Estimates for ideal, clean interfaces

Calculations on a Cu3Al(001) (Pmmn)/aluminum phosphide (110) (F-43m) stack with ML-r2SCAN+rVV10 (remark: this method failed a lab check: work of separation) yield a work of separation (WoS) of 1.56 J/m2.